1. K₂MoO₄(110) surface in Fd3̄m: ML-r²SCAN+U+rVV10 VBM depth below vacuum 6.22 eV